Estimates, from a fitted model

For each compound: ML-estimated band gap E_g [eV]; ML-estimated compression modulus [GPa]; ML-estimated formation energy [eV/atom]; ML-estimated Debye characteristic temperature [K]; ML-estimated melting temperature [K]
Sr$_{0.2}$Ca$_{0.8}$CuSeF: 2.9, 71, -2.19, 295, 1400
SrCdGeSe4: 2.5, 35, -1.02, 203, 1200
Al$_{0.74}$Ga$_{0.26}$AgTe$_{2}$: 1.9, 43, -0.40, 184, 1100
RbEuH$_{3}$: 2.2, 19, -0.51, 228, 890
Tl$_{6}$NiMo$_{3}$O$_{12}$: 2.8, 35, -1.50, 186, 1100
Ca$_{2}$FeGe$_{2}$O$_{7}$: 3.0, 100, -2.43, 372, 1500
GaSb$_{0.11}$As$_{0.89}$: 1.1, 71, -0.38, 331, 1300
InCuSiSe4: 1.9, 43, -0.56, 226, 1200
K$_{10}$Hg$_{4}$Ge$_{4}$S$_{17}$: 2.8, 24, -0.94, 189, 980
EuTiNbSe6: 0.51, 48, -1.25, 204, 1300
GdZn$_{2}$P$_{2}$O$_{4}$: 2.4, 90, -2.10, 348, 1500
Tb$_{5}$O$_{4}$(SO$_{3}$)$_{2}$Cl$_{3}$: 4.8, 90, -2.99, 329, 1700
Sr$_{3}$FeS$_{4}$H: 1.8, 49, -1.69, 279, 1400
La$_{0.9}$Pr$_{0.1}$CoO$_{3}$: 0.60, 150, -2.59, 433, 2000
RbMg(ScO2)3: 5.5, 120, -3.44, 542, 2100
Sb$_{2}$S$_{0.21}$Se$_{2.79}$: 1.2, 29, -0.26, 175, 820
CsRb3Dy2S5: 3.0, 32, -1.85, 206, 1400
ErCr$_{2}$AsO$_{6}$ (Pnma): 2.3, 160, -2.53, 503, 1800
KCdSiO$_{3}$F: 5.2, 73, -2.58, 367, 1400
Tc$_{6}$Cl$_{6}$: 1.5, 38, -0.49, 214, 930
Rb$_{2}$PbBr$_{0.6}$Cl$_{5.4}$: 2.7, 13, -1.54, 138, 680
InHg$_{4}$As$_{1.92}$Br$_{4.08}$: 1.9, 24, -0.48, 124, 610
S$_{3}$W: 1.6, 28, -0.53, 212, 1000
In$_{2}$CuAgS$_{4}$: 1.5, 59, -0.57, 238, 1300